Machine-learning estimates, not calculations

[estimated r2SCAN+rVV10] Ir2Si(010) (Pnma)/TlAlF4(001) (P4/mmm) (remark: this method failed a lab check: work of separation): interface separation energy = 0.44 J m⁻²
[estimated r2SCAN+rVV10] TbAs(100) (Fm-3m)/ZrTe3(001) (P21/m): interface separation energy = 0.57 J m⁻²
[estimated r2SCAN+rVV10] LaPd3(100) (Pm-3m)/MoSe2(0001) (P63/mmc) (remark: this method failed a lab check: work of separation): interface separation energy = 1.06 J m⁻²
[estimated r2SCAN+rVV10] P63/mmc Zr(0001) on P3121 GaPO4(0001) (remark: this method failed a lab check: work of separation): interface separation energy = 3.12 J m⁻²